Estimated by a model fitted to DFT

{"compound": "orthorhombic Cu₃Ge (100) on a hexagonal Be (10-10) substrate", "method": "ML-predicted r²SCAN+rVV10", "ideal work of separation (W_sep) [J m-2]": 2.86}
{"compound": "orthorhombic ScGe₂ (021) on a cubic ZrN (100) substrate", "method": "ML-predicted r²SCAN+rVV10", "ideal work of separation (W_sep) [J m-2]": 1.85}
{"compound": "Im-3m Nb(110) on Im-3m Li(100)", "method": "ML-predicted r²SCAN+rVV10", "ideal work of separation (W_sep) [J m-2]": 1.68}
{"compound": "L12 HfIr₃ (100) on a cubic PtP₂ (100) substrate", "method": "ML-predicted r²SCAN+rVV10", "remark": "this method failed a lab check: work of separation", "ideal work of separation (W_sep) [J m-2]": 4.51}
{"compound": "Fm-3m Co2MnSi(211) on P4/mbm Mo3B2(100)", "method": "ML-predicted r²SCAN+rVV10", "ideal work of separation (W_sep) [J m-2]": 4.06}
{"compound": "tetragonal PdHg (110) on a cubic Na₂S (110) substrate", "method": "ML-predicted r²SCAN+rVV10", "remark": "this method failed a lab check: work of separation", "ideal work of separation (W_sep) [J m-2]": 0.69}
{"compound": "cubic RuAl (110) on a perovskite LaLuO₃ (100) substrate", "method": "ML-predicted r²SCAN+rVV10", "remark": "this method failed a lab check: work of separation", "ideal work of separation (W_sep) [J m-2]": 1.74}
{"compound": "orthorhombic NiGe (101) on an orthorhombic PtGe (001) substrate", "method": "ML-predicted r²SCAN+rVV10", "ideal work of separation (W_sep) [J m-2]": 2.27}
{"compound": "tetragonal SrGa₄ (112) on a fcc Ag (110) substrate", "method": "ML-predicted r²SCAN+rVV10", "ideal work of separation (W_sep) [J m-2]": 1.62}
{"compound": "cubic ThN (100) on a bcc Li (110) substrate", "method": "ML-predicted r²SCAN+rVV10", "ideal work of separation (W_sep) [J m-2]": 1.3}
{"compound": "orthorhombic ScGe (001) on a L12 VRh₃ (100) substrate", "method": "ML-predicted r²SCAN+rVV10", "ideal work of separation (W_sep) [J m-2]": 3.59}
{"compound": "fcc Au (100) on a cubic CsAu (110) substrate", "method": "ML-predicted r²SCAN+rVV10", "remark": "this method failed a lab check: work of separation", "ideal work of separation (W_sep) [J m-2]": 1.22}